Machine-learning estimates, not calculations

- PtSn (10-10) [P63/mmc] on Ho2O2Se (0001) [P-3m1]: ML-r²SCAN+rVV10 (remark: this method failed a lab check: work of separation) work of separation 0.61 J/m²
- LuMg (100) [Pm-3m] on Ag2BaS2 (0001) [P-3m1]: ML-r²SCAN+rVV10 (remark: this method failed a lab check: work of separation) work of separation 2.82 J/m²
- PtGe (001) [Pnma] on C (111) [Fd-3m]: ML-r²SCAN+rVV10 (remark: this method failed a lab check: work of separation) work of separation 3.36 J/m²
- LaMg2 (111) [Fd-3m] on Pd2Si (10-10) [P-62m]: ML-r²SCAN+rVV10 work of separation 3.06 J/m²